Estimated by a model fitted to DFT

According to estimated r²SCAN+rVV10, I4/mcm KN3(112) on F-43m ZnSe(100) has a work of separation of 0.5 J/m².

According to estimated r²SCAN+rVV10, P63/mmc Mg(10-10) on Fd-3m TiW(100) [bcc (100)] has a work of separation of 2.3 J/m².

According to estimated r²SCAN+rVV10, P-31c Ti6O(0001) on Pnma GdAlO3(110) (remark: this method failed a lab check: work of separation) has a work of separation of 3 J/m².

According to estimated r²SCAN+rVV10, Fm-3m GeTe(100) on Fm-3m Ba2MgWO6(100) has a work of separation of 1 J/m².

According to estimated r²SCAN+rVV10, Ta2C (0001) (P-3m1) grown on Ni3Se2 (10-11) (R32) has a work of separation of 3.3 J/m².

According to estimated r²SCAN+rVV10, Ta4AlC3 (0001) (P63/mmc) grown on Ni3Sn4 (001) (C2/m) has a work of separation of 3.5 J/m².

According to estimated r²SCAN+rVV10, FeRh (110) (Pm-3m) grown on As2O5 (100) (P212121) (remark: this method failed a lab check: work of separation) has a work of separation of 2.8 J/m².

At the estimated r²SCAN+rVV10 level, I4/mmm Pt2Si(112) on Pm-3m LiTl(100) shows a work of separation of 2.4 J/m².

At the estimated r²SCAN+rVV10 level, SrPd2 (110) (Fd-3m) grown on Ga2Te5 (101) (I4/m) (remark: this method failed a lab check: work of separation) shows a work of separation of 2 J/m².

At the estimated r²SCAN+rVV10 level, the MoB2 (10−14)/Ce (001) interface (remark: this method has passed no lab check, and failed one on pairs that react) shows a work of separation of 3.4 J/m².

At the estimated r²SCAN+rVV10 level, Fm-3m Yb(100) on P4/mbm RbAlF4(001) (remark: this method failed a lab check: work of separation) shows a work of separation of 0.2 J/m².

According to estimated r²SCAN+rVV10, Ca2Ta2O7 (110) (Fd-3m) grown on ZnTe (110) (F-43m) has a work of separation of 0.4 J/m².

At the estimated r²SCAN+rVV10 level, Cmcm YGe3(010) on Fm-3m CaSe(100) (remark: this method failed a lab check: work of separation) shows a work of separation of 0.7 J/m².

At the estimated r²SCAN+rVV10 level, PtGe (101) (Pnma) grown on PbF2 (111) (Fm-3m) (remark: this method failed a lab check: work of separation) shows a work of separation of 0.6 J/m².

According to estimated r²SCAN+rVV10, Immm V3B4(110) on P63mc CdS(10-10) (remark: this method failed a lab check: work of separation) has a work of separation of 1.4 J/m².

According to estimated r²SCAN+rVV10, TbNiSb (100) (F-43m) grown on CdTe (100) (F-43m) has a work of separation of 1.3 J/m².

At the estimated r²SCAN+rVV10 level, Ti2Se (010) (Pnnm) grown on W (111) (Im-3m) shows a work of separation of 4 J/m².

According to estimated r²SCAN+rVV10, VTc (111) (Pm-3m) grown on Sr3BiN (100) (Pm-3m) (remark: this method failed a lab check: work of separation) has a work of separation of 2 J/m².

According to estimated r²SCAN+rVV10, Ir (110) (Fm-3m) grown on MoSi2 (001) (I4/mmm) has a work of separation of 5 J/m².

At the estimated r²SCAN+rVV10 level, the KMgF3 (110)/Sc (0001) interface (remark: this method failed a lab check: a work of adhesion's change between two substrates) shows a work of separation of 1.1 J/m².

According to estimated r²SCAN+rVV10, Ce(001) on SrO-ended SrTiO3(001) (cubic perovskite structure) (remark: this method failed a lab check: a work of adhesion's change between two substrates) has a work of separation of 1.3 J/m².

At the estimated r²SCAN+rVV10 level, Nb5Si3 (100) (I4/mcm) grown on LuPd (110) (Pm-3m) shows a work of separation of 3 J/m².

According to estimated r²SCAN+rVV10, PtGe (001) (Pnma) grown on Zn (10-10) (P63/mmc) has a work of separation of 1.7 J/m².

At the estimated r²SCAN+rVV10 level, Au (111) (Fm-3m) grown on TiSi2 (001) (Cmcm) shows a work of separation of 2.4 J/m².

According to estimated r²SCAN+rVV10, Ac (111) (Fm-3m) grown on CaGeN2 (110) (I-42d) (remark: this method failed a lab check: work of separation) has a work of separation of 2 J/m².

According to estimated r²SCAN+rVV10, the VSi2 (0001)/Ag (001) interface (remark: this method has passed no lab check, and failed one on pairs that react) has a work of separation of 2.1 J/m².

According to estimated r²SCAN+rVV10, LaTe (100) (Fm-3m) grown on TeO2 (101) (P41212) (remark: this method failed a lab check: work of separation) has a work of separation of 2.4 J/m².

At the estimated r²SCAN+rVV10 level, P63/mmc LiO(10-12) on F-43m DyNiSb(110) shows a work of separation of 3.5 J/m².

According to estimated r²SCAN+rVV10, Fm-3m Pd(100) on P-3m1 Nd2O2S(0001) (remark: this method failed a lab check: work of separation) has a work of separation of 1.5 J/m².

According to estimated r²SCAN+rVV10, Al (111) (Fm-3m) grown on NiAl (110) (Pm-3m) has a work of separation of 2.5 J/m².

According to estimated r²SCAN+rVV10, AuSn (0001) (P63/mmc) grown on LuMg (111) (Pm-3m) has a work of separation of 3.8 J/m².

At the estimated r²SCAN+rVV10 level, CuS (0001) (P63/mmc) grown on BiOF (001) (P4/nmm) (remark: this method failed a lab check: work of separation) shows a work of separation of 0.6 J/m².